Estimates for ideal, clean interfaces

Crystal	Functional	Remark	Work of separation W_sep [J m-2]
TaO2(110) grown on Mo2B(101)	ML-predicted r2SCAN+rVV10	-	2.66
Li(110) deposited on LaAlO3(11−20)	ML-predicted r2SCAN+rVV10	this method failed a lab check: a work of adhesion's change between two substrates	1.31
Ga(100) grown on ZrNi3(10-10)	ML-predicted r2SCAN+rVV10	-	3.15
Fm-3m HfB12(111) on C2/m NbSb2(001)	ML-predicted r2SCAN+rVV10	-	4.1
IrGe(011) grown on LaN(100)	ML-predicted r2SCAN+rVV10	this method failed a lab check: work of separation	2.05
Ta(100) grown on CaMoO4(101)	ML-predicted r2SCAN+rVV10	this method failed a lab check: work of separation	2.25
Co2FeAl(111) grown on RbHoS2(11-20)	ML-predicted r2SCAN+rVV10	this method failed a lab check: work of separation	1.48
SiTe2(01-11) grown on Ni2In3(01-11)	ML-predicted r2SCAN+rVV10	-	1.07
SrBi2Ta2O9(100) grown on SmSI(0001)	ML-predicted r2SCAN+rVV10	-	0.27
AuZn(100) grown on V3Sn(100)	ML-predicted r2SCAN+rVV10	-	3
FeNi3(100) grown on Ti2N(111)	ML-predicted r2SCAN+rVV10	-	4.74
TaS2(0001) grown on NbSi2(0001)	ML-predicted r2SCAN+rVV10	-	1.56
LuMg(111) grown on Ag(111)	ML-predicted r2SCAN+rVV10	-	2.3
Ta3AlC2(0001) grown on Rb2PtC2(10-10)	ML-predicted r2SCAN+rVV10	this method failed a lab check: work of separation	0.56
SrSn2As2(0001) grown on FeRh(110)	ML-predicted r2SCAN+rVV10	-	1.43
Pm-3m LaZn(110) on P4/mmm TiAl(110)	ML-predicted r2SCAN+rVV10	-	2.28
AuSn(10-11) grown on BaHBr(001)	ML-predicted r2SCAN+rVV10	this method failed a lab check: work of separation	0.38
ZnSnF6(01-12) grown on PtF4(110)	ML-predicted r2SCAN+rVV10	-	0.9
Na(100) grown on La2O2Te(103)	ML-predicted r2SCAN+rVV10	this method failed a lab check: work of separation	0.47
MgB2(0001) grown on ZrB12(111)	ML-predicted r2SCAN+rVV10	-	5.39
Pd(001) on Ta3N5(011) (pseudobrookite structure)	ML-predicted r2SCAN+rVV10	this method failed its lab check	2.1
Hf5Si3(10-10) grown on SrNbO3(010)	ML-predicted r2SCAN+rVV10	-	2.6
LaSe(100) grown on tetragonal YSi2(001)	ML-predicted r2SCAN+rVV10	-	1.53
Gd2BiO2(101) grown on BaMg2P2(0001)	ML-predicted r2SCAN+rVV10	this method failed a lab check: work of separation	1.04